| Crystal | Symmetry | Theory | Remark | Result |
|---|---|---|---|---|
| Cu6In3Zr4Th2 | No. 143 | ML-r²SCAN | - | absorptive part of the interband relative permittivity at 1.25 eV 33.1 |
| a-Ge–As–Te (19 at.% Ge, 32 at.% As and 49 at.% Te) | - | ML-r2SCAN+rVV10 | a learned potential made the glass | average nearest-neighbor bond length 2.606 angstrom |